Rough figures, taken from calculations and perturbed at random

According to approximate HSE06, Ge at a substitutional site next to Te at a substitutional site in Si has a binding energy (positive if they attract) (Ge_Si(0) + Te_Si(+2) → Ge_Si–Te_Si(+2)) of 0.58 eV.

According to approximate HSE06, Ga on As's site next to Zn on Ga's site in zinc-blende GaAs in F-43m has a binding energy (positive if they attract) (Ga_As(-1) + Zn_Ga(-1) → Ga_As–Zn_Ga(-2)) of -0.59 eV.

According to approximate HSE06, Zr on Al's site next to interstitial H in α-Al2O3 in R-3c has a transition level above valence band (0/-1) of 7.17 eV.

According to approximate HSE06, substitutional Ba on the Hf site next to substitutional Ca on the Hf site in baddeleyite-type HfO₂ (remark: the host may rearrange around Ba_Hf–Ca_Hf(+1); a lower state of Ba_Hf–Ca_Hf(+1) may be missing; the host may rearrange around Ba_Hf–Ca_Hf(0)) has a transition level above valence band (+1/0) of 1.09 eV.

At the approximate HSE06 level, a native C interstitial next to an O interstitial defect in 4H-SiC in P6₃mc shows a transition level above valence band (+2/+1) of 0.84 eV.

According to approximate HSE06, substitutional F on the O site next to substitutional Si on the Ga site in beta-Ga₂O₃ (remark: F_O–Si_Ga(0) has rearranged away from the named sites; at or just beyond a band edge in HSE06) has a transition level above valence band (+2/0) of 4.97 eV.

According to approximate HSE06, Ca on Ga's site next to In on Ga's site in wurtzite GaN in P63mc has a binding energy (positive if they attract) (between neutral defects) of 0.1 eV.

According to approximate r2SCAN, Cr migration by the interstitial mechanism in LaAlO3 in R-3c (rhombohedral, charge +2, unpaired electrons: 4) has a migration barrier (in all three dimensions) of 2.13 eV.

At the approximate r2SCAN level, Mn migration by the interstitial mechanism in HfZrO4 in Pc (ordered ferroelectric, charge +3, unpaired electrons: 4) shows a migration barrier (along [1 0 0]) of 2.38 eV.

At the approximate HSE06 level, substitutional Sn on the Ge site next to a H interstitial defect in zinc-blende SiGe (alloy in an ordered configuration) (remark: Sn_Ge(0) can rearrange into a lower defect) shows a binding energy (positive if they attract) (between neutral defects) of 0.33 eV.

At the approximate HSE06 level, N on O's site next to interstitial H in HfSiO4 in I41/amd (remark: N_O–H_i(+6) may not be converged; the host may rearrange around N_O–H_i(+6); N_O(+5) may not be converged; the host may rearrange around N_O(+5)) shows a binding energy (positive if they attract) (Fermi level at the valence band's top) of -1.14 eV.

According to approximate HSE06, substitutional Mg on the Zn site next to a H interstitial defect in ZnO has a binding energy (positive if they attract) (Mg_Zn(0) + H_i(+1) → Mg_Zn–H_i(+1)) of -0.47 eV.

According to approximate HSE06, C on Si's site next to F on O's site in alpha-quartz SiO2 in P3221 has a transition level above valence band (0/-1) of 6.24 eV.

According to approximate HSE06, Ca on Al's site next to Sc on Al's site in wurtzite AlN in P63mc has a transition level above valence band (+1/0) of 0.07 eV.

According to approximate HSE06, P on C's site next to S on C's site in C in Fd-3m has a binding energy (positive if they attract) (P_C(+1) + S_C(0) → P_C–S_C(+1)) of -0.46 eV.

According to approximate HSE06, Ga on Ge's site next to S on Ge's site in diamond-cubic Ge in Fd-3m has a binding energy (positive if they attract) (Ga_Ge(-1) + S_Ge(+1) → Ga_Ge–S_Ge(0)) of 0.91 eV.

At the approximate HSE06 level, substitutional Si on the Zr site next to substitutional Ti on the Zr site in monoclinic ZrO₂ in P2₁/c (remark: the host may rearrange around Si_Zr–Ti_Zr(+2); the host may rearrange around Si_Zr–Ti_Zr(+3)) shows a transition level below conduction band (+3/+2) of 4.58 eV.

According to approximate HSE06, the Zn vacancy next to a H interstitial defect in InGaZnO₄ in P2/m (alloy in an ordered configuration) has a binding energy (positive if they attract) (Fermi level at the conduction band's bottom) of 2.37 eV.

According to approximate HSE06, substitutional B on the Si site next to substitutional Mg on the Si site in β-Si₃N₄ (remark: the host may rearrange around B_Si–Mg_Si(+1)) has a binding energy (positive if they attract) (B_Si(0) + Mg_Si(0) + h⁺ → B_Si–Mg_Si(+1)) of 0.4 eV.

At the approximate HSE06 level, substitutional P on the Te site next to a H interstitial defect in ZnTe shows a binding energy (positive if they attract) (P_Te(-1) + H_i(-1) → P_Te–H_i(-2)) of -1.02 eV.